Provenance: each value below was estimated by a machine-learned model emulating the named method, and none was calculated or measured. Some random noise has been added.

ML-estimated r2SCAN | one B atom in an interstitial position at the interface of Be on Ge(110) (remark: an idealized interface) | bulk-to-interface transfer energy (dopant energy at the best interface site minus that in the semiconductor) | -2.5 eV
For a system consisting of the Hf interstitial placed at the La-on-Si(111) interface (remark: an idealized interface), the ML-estimated r2SCAN segregation energy per atom (most stable interface position minus a position inside the semiconductor) is -2.0 eV.
What does ML-estimated r2SCAN give for the interface segregation energy (referenced to the dopant inside the semiconductor, negative if the best interface site attracts it) of one Au atom in an interstitial position sitting between the Nb3Pt (relaxed from COD 1538015) film and the Si(110) surface (remark: an idealized interface)? -2.5 eV.
The interface segregation energy (lowest-energy interface site minus semiconductor bulk site) that ML-estimated r2SCAN assigns to an interface between LaGe and Si(111) containing substitutional Sb on the Si site (remark: an idealized interface) is about -1.6 eV.
Question: For a single N atom replacing Ge at the boundary between Ge(001) and a film of amorphous Lu2O3 (remark: an idealized interface; a learned potential made the glass), what is the interfacial segregation energy in ML-estimated r2SCAN? Answer: -1.4 eV.
For one Zn atom in an interstitial position at the interface that Si(111) forms with TiGe2 (remark: an idealized interface), the interface segregation energy (lowest-energy interface site minus semiconductor bulk site) at the ML-estimated r2SCAN level of theory is -2.2 eV.
Within ML-estimated r2SCAN, the segregation energy (minimum dopant energy over interface sites minus its energy within the semiconductor) for an extra Pd atom between lattice sites at the Ru/Si(111) interface (remark: an idealized interface) comes to -1.5 eV.
Checked the ML-estimated r2SCAN segregation energy (dopant energy at the best interface site minus that inside the semiconductor) for an extra O atom between lattice sites at the Zr3Cu4Si2/Si(110) interface (remark: an idealized interface) and got about -1.0 eV.
The predicted interfacial segregation energy for one Li atom in an interstitial position at the interface of Si(111) with an overlayer of Cu (remark: an idealized interface), using ML-estimated r2SCAN, is -0.26 eV.
For Pt at an interstitial site at an interface site in the Ga (α-gallium)/Si(111) stack (remark: an idealized interface), the ML-estimated r2SCAN segregation energy (final minus initial energy as the dopant leaves the semiconductor interior for the best interface site) is -2.6 eV.
